Q: What does ML-r²SCAN+rVV10 give for amorphous 51.1ZrO2·28.4HfO2·13.6Nb2O5·6.8SiO2 (remark: a learned potential made the glass)?
A: The mass density ρm is 6.0 g/cc.

Task: estimate the ML-r²SCAN+rVV10 result for amorphous Hf0.69La0.31O1.71N0.09 (remark: a learned potential made the glass).
Answer: mass density ρm 8.4 g/cc

Q: What does ML-r²SCAN+rVV10 give for amorphous Mg0.5Zr0.5O1.11N0.26 (remark: a learned potential made the glass)?
A: The mass density ρm is 4.5 g/cc.

Task: estimate the ML-r2SCAN meta-GGA result for amorphous Fe66Al16W9Si9 (remark: a learned potential made the glass).
Answer: mass density ρm 7.9 g/cc

Q: What does ML-r2SCAN meta-GGA give for amorphous Y43Zr31Ti26 (remark: a learned potential made the glass)?
A: The mass density ρm is 5.1 g/cc.

Task: estimate the ML-r²SCAN+rVV10 result for amorphous 50.3SiO2·19.8In2O3·29.9BaO (remark: a learned potential made the glass).
Answer: mass density ρm 4.7 g/cc

Q: What does ML-r²SCAN+rVV10 give for amorphous 84.4SiO2·15.6Na2O (remark: a learned potential made the glass)?
A: The mass density ρm is 2.3 g/cc.

Task: estimate the ML-r²SCAN+rVV10 result for amorphous Si0.69Ca0.23Al0.08O1.483N0.165 (remark: a learned potential made the glass).
Answer: mass density ρm 2.6 g/cc

Q: What does ML-r²SCAN+rVV10 give for amorphous Ta62Sr20Al18 oxide (remark: a learned potential made the glass)?
A: The mass density ρm is 6.6 g/cc.

Task: estimate the ML-r²SCAN+rVV10 result for amorphous 38.4P2O5·29.5B2O3·10.7K2O·21.4SiO2 (remark: a learned potential made the glass).
Answer: mass density ρm 2.3 g/cc

Q: What does ML-r²SCAN+rVV10 give for amorphous (HfO2)0.5(TiO2)0.32(ZrO2)0.18 (remark: a learned potential made the glass)?
A: The mass density ρm is 7.1 g/cc.

Task: estimate the ML-r2SCAN meta-GGA result for amorphous Ir48Ni39Si5N8 (remark: a learned potential made the glass).
Answer: mass density ρm 14.8 g/cc

Task: estimate the ML-r²SCAN+rVV10 result for amorphous 51.8MgO·34.2GeO2·10.4SiO2·3.6In2O3 (remark: a learned potential made the glass).
Answer: mass density ρm 3.9 g/cc

Q: What does ML-r²SCAN+rVV10 give for amorphous 48.7La2O3·25.2Al2O3·26.1HfO2 (remark: a learned potential made the glass)?
A: The mass density ρm is 6.0 g/cc.

Q: What does ML-r2SCAN meta-GGA give for amorphous Fe46B48Nb6 (remark: a learned potential made the glass)?
A: The mass density ρm is 6.8 g/cc.

Task: estimate the ML-r²SCAN+rVV10 result for amorphous 72.6SrO·15.9Y2O3·11.5La2O3 (remark: a learned potential made the glass).
Answer: mass density ρm 4.9 g/cc

Task: estimate the ML-r²SCAN+rVV10 result for amorphous Ni27S46Te16Se11 (remark: a learned potential made the glass).
Answer: mass density ρm 4.3 g/cc

Task: estimate the ML-r2SCAN meta-GGA result for amorphous Co68Bi14Zr10W8 (remark: a learned potential made the glass).
Answer: mass density ρm 10.2 g/cc

Q: What does ML-r²SCAN+rVV10 give for amorphous 64SiO2·21.7TiO2·7.4Al2O3·6.9B2O3 (remark: a learned potential made the glass)?
A: The mass density ρm is 2.5 g/cc.

Q: What does ML-r²SCAN+rVV10 give for amorphous (ZnO)0.592(In2O3)0.303(Ga2O3)0.106 (remark: a learned potential made the glass)?
A: The mass density ρm is 6.2 g/cc.

Task: estimate the ML-r²SCAN+rVV10 result for amorphous Al42In6Sb52 (remark: a learned potential made the glass).
Answer: mass density ρm 5.2 g/cc

Task: estimate the ML-r²SCAN+rVV10 result for amorphous Ag10Ge20S70 (at.%) (remark: a learned potential made the glass).
Answer: mass density ρm 3.2 g/cc

Task: estimate the ML-r²SCAN+rVV10 result for amorphous Ge19Si12P69 (remark: a learned potential made the glass).
Answer: mass density ρm 3.1 g/cc

Task: estimate the ML-r²SCAN+rVV10 result for amorphous Si52Al42P6 oxide (remark: a learned potential made the glass).
Answer: mass density ρm 2.5 g/cc

Task: estimate the ML-r²SCAN+rVV10 result for amorphous In76Sr24 oxide (remark: a learned potential made the glass).
Answer: mass density ρm 6.2 g/cc

Q: What does ML-r²SCAN+rVV10 give for amorphous Al0.62Ta0.31Mg0.07O0.659N0.744 (remark: a learned potential made the glass)?
A: The mass density ρm is 5.7 g/cc.

Task: estimate the ML-r²SCAN+rVV10 result for amorphous Ge33Te26S41 (remark: a learned potential made the glass).
Answer: mass density ρm 3.9 g/cc

Q: What does ML-r²SCAN+rVV10 give for amorphous 46In2O3·38.7MgO·15.3Ga2O3 (remark: a learned potential made the glass)?
A: The mass density ρm is 5.9 g/cc.

Task: estimate the ML-r²SCAN+rVV10 result for amorphous Si27Te50Se23 (remark: a learned potential made the glass).
Answer: mass density ρm 4.2 g/cc

Q: What does ML-r²SCAN+rVV10 give for amorphous 47.9GeO2·47.9TiO2·4.2In2O3 (remark: a learned potential made the glass)?
A: The mass density ρm is 4.1 g/cc.

Task: estimate the ML-r²SCAN+rVV10 result for amorphous Si0.7Ba0.25Ca0.05O0.217N0.989 (remark: a learned potential made the glass).
Answer: mass density ρm 3.8 g/cc

Q: What does ML-r²SCAN+rVV10 give for amorphous Al52Ti31Ni17 oxide (remark: a learned potential made the glass)?
A: The mass density ρm is 3.7 g/cc.